Estimates for ideal, clean interfaces

## Pnma Nb2C(100) on P4/nmm LaCuOSe(101)
surrogate r²SCAN+rVV10 results
remark: this method failed a lab check: work of separation
work per unit area to separate the interface into two free surfaces: 2.04 J/m^2

## orthorhombic MoGe2(001) on tetragonal Hf3Ge2(100)
surrogate r²SCAN+rVV10 results
work per unit area to separate the interface into two free surfaces: 3.44 J/m^2

## orthorhombic perovskite SrNbO3(010) on rhombohedral TlBiS2(01-12)
surrogate r²SCAN+rVV10 results
remark: this method failed a lab check: work of separation
work per unit area to separate the interface into two free surfaces: 1.17 J/m^2

## RuAl(110) on Ti-ended Ti2GaC(0001) (211 MAX structure)
surrogate r²SCAN+rVV10 results
remark: this method has passed no lab check, and failed one on pairs that react
reversible work per unit area to separate the interface into two free surfaces: 5 J/m^2

## I41/a CaWO4(001) on I-42m Ag2ZnSnS4(001)
surrogate r²SCAN+rVV10 results
work per unit area to separate the interface into two free surfaces: 0.55 J/m^2

## hexagonal NbN(10-10) on orthorhombic In4Se3(010)
surrogate r²SCAN+rVV10 results
remark: this method failed a lab check: work of separation
work per unit area to separate the interface into two free surfaces: 0.4 J/m^2

## P63/mmc AuSn(10-11) on P6/mmm YSi2(10-10)
surrogate r²SCAN+rVV10 results
work per unit area to separate the interface into two free surfaces: 1.75 J/m^2

## rhombohedral HgIn(01-12) on chalcopyrite CuInTe2(103)
surrogate r²SCAN+rVV10 results
remark: this method failed a lab check: work of separation
work per unit area to separate the interface into two free surfaces: 0.82 J/m^2

## tetragonal HgCdTe2(100) [zincblende (110)] on orthorhombic SrSnO3(001)
surrogate r²SCAN+rVV10 results
work per unit area to separate the interface into two free surfaces: 0.72 J/m^2

## tetragonal Co2B(211) on t-ZrO2(001)
surrogate r²SCAN+rVV10 results
remark: this method failed a lab check: work of separation
work per unit area to separate the interface into two free surfaces: 1.44 J/m^2

## I4/mcm Zr2Ni(211) on P63/mmc Nb2GaC(0001)
surrogate r²SCAN+rVV10 results
work per unit area to separate the interface into two free surfaces: 4.22 J/m^2

## hexagonal close-packed Lu(0001) on tetragonal NbP(101)
surrogate r²SCAN+rVV10 results
work per unit area to separate the interface into two free surfaces: 4.32 J/m^2

## P6/mmm ThNi2(0001) on P63/m Ti3Se4(11-20)
surrogate r²SCAN+rVV10 results
work per unit area to separate the interface into two free surfaces: 2.01 J/m^2

## rutile-type RuO2(101) on orthorhombic CoGe2(110)
surrogate r²SCAN+rVV10 results
work per unit area to separate the interface into two free surfaces: 2.37 J/m^2

## monoclinic YTaO4(001) on orthorhombic GdScO3(110)
surrogate r²SCAN+rVV10 results
work per unit area to separate the interface into two free surfaces: 2.08 J/m^2

## face-centered cubic Au(111) on hexagonal K3P(10-10)
surrogate r²SCAN+rVV10 results
remark: this method failed a lab check: work of separation
work per unit area to separate the interface into two free surfaces: 0.79 J/m^2